Estimates, from a fitted model

# ML-estimated bulk modulus B [GPa]; ML-estimated microhardness [GPa]; ML-estimated shear modulus [GPa]
Sr4SmYb3O10: 111 7.3 58
Hf0.04Zr0.96C0.964: 223 25.4 170
GdMn0.8Co0.2O3: 173 11.2 69
Rb8Mn3TeBr18: 14.3 0.65 7.1
TiCoO4: 123 8.8 65
BiCu0.78Mn6.22O12: 163 9.4 60
Cd0.34Mn0.66Te: 37.0 1.11 13
Fe2Te4O12F: 67 5.7 37
Ba(CoP3)4: 138 12.8 100
YRu4As12: 133 8.0 73
Re3B7: 358 33.0 270
Mn1.27Co2.73: 151 3.28 72
Mg3Al2Ga6H30: 14.4 1.80 9
orthorhombic CrGe2 (Pnma, orthorhombic): 115 4.84 80
MgPdBi: 79 1.83 26
Mo3NNi3: 307 11.2 120